Approximate values: calculated results with some random noise added.

Approximate r2SCAN meta-GGA | the (C_N–Si_Ga) defect complex in α-GaN | binding energy (positive if they attract) (C_N(-1) + Si_Ga(+1) → C_N–Si_Ga(0)) | 0.92 eV
Question: For the (B_Si–N_O) defect complex in low quartz (O2Si) (remark: B_Si–N_O(+2) has rearranged away from the named sites; the host may rearrange around B_Si–N_O(+2)), what is the binding energy (positive if they attract) (B_Si(+1) + N_O(+1) → B_Si–N_O(+2)) in approximate PBE0? Answer: about 3.11 eV.
For a system consisting of the (Al_Si–Ti_Si) defect complex in β-N4Si3, the approximate HSE06 hybrid DFT binding energy (positive if they attract) (Fermi level at mid-gap) is -0.20 eV.
For the (Sc_Hf–Ti_Hf) defect complex in monoclinic HfO2, the binding energy (positive if they attract) (Sc_Hf(-1) + Ti_Hf(-1) → Sc_Hf–Ti_Hf(-2)) expected from approximate PBE0 is about 0.2 eV.
According to approximate PBE0, the binding energy (positive if they attract) (Ga_Sn(-1) + Ga_Sn(-1) → Ga_Sn–Ga_Sn(-2)) for the (Ga_Sn–Ga_Sn) defect complex in rutile O2Sn equals -0.49 eV.
We report the approximate PBE0 binding energy (positive if they attract) (Hf_In(+1) + N_O(+2) → Hf_In–N_O(+3)) for Hf on In's site next to N on O's site in bixbyite In2O3 (Ia-3) (remark: Hf_In–N_O(+3) has rearranged away from the named sites) as about -0.4 eV.
Modelling the (C_N–N_O) defect complex in sinoite (N2OSi2) with approximate PBE0, one finds that the binding energy (positive if they attract) (C_N(0) + N_O(0) → C_N–N_O(0)) is -0.01 eV.
Within approximate PBE0, the binding energy (positive if they attract) (v_Be(0) + v_Be(0) → v_Be–v_Be(0)) for the (V_Be–V_Be) defect complex in wurtzite BeO (remark: v_Be–v_Be can rearrange into a lower defect) comes to about 0.33 eV.
With approximate r2SCAN meta-GGA, the binding energy (positive if they attract) (Al_Ge(-1) + F_O(+1) → Al_Ge–F_O(0)) for the (Al_Ge–F_O) defect complex in alpha-quartz GeO2 is 1.29 eV.
The approximate r2SCAN meta-GGA value of the binding energy (positive if they attract) (C_O(+2) + H_i(+1) → C_O–H_i(+3)) for C on O's site next to interstitial H in monoclinic HfO2 (P21/c) is 1.1 eV.
At the approximate HSE06 hybrid DFT level, the binding energy (positive if they attract) (Fermi level at the conduction band's bottom) for La on Hf's site next to Si on Hf's site in HfSiO4 (I41/amd) is about -0.07 eV.
[approximate HSE06 hybrid DFT] The binding energy (positive if they attract) (Fermi level at the valence band's top) for Sc on Si's site next to interstitial C in 4H-SiC (P63mc) (remark: Sc_Si–C_i(+3) can rearrange into a lower defect; Sc_Si–C_i(+3) may not be converged) is about 1.60 eV.
For the binding energy (positive if they attract) (Fermi level at mid-gap) of Ga on Hf's site next to a vacancy of O in HfZrO4 (Pc, an ordered alloy), approximate HSE06 hybrid DFT yields 1.5 eV.
The entry for the (Be_Ga–F_i) defect complex in α-GaN (remark: Be_Ga–F_i can rearrange into a lower defect; F_i can rearrange into a lower defect) records the approximate HSE06 hybrid DFT binding energy (positive if they attract) (Fermi level at the conduction band's bottom) as about -0.49 eV.
For the (Ti_Mo–V_S) defect complex in 2H-MoS2 (P6_3/mmc, No. 194), the binding energy (positive if they attract) (Ti_Mo(0) + v_S(0) → Ti_Mo–v_S(0)) at the approximate r2SCAN meta-GGA level of theory is about 0.13 eV.
The binding energy (positive if they attract) (B_Al(+1) + Li_Al(0) → B_Al–Li_Al(+1)) that approximate PBE0 assigns to the (B_Al–Li_Al) defect complex in wurtzite AlN (P6_3mc, No. 186) (remark: the host may rearrange around B_Al–Li_Al(+1)) is about 1.1 eV.
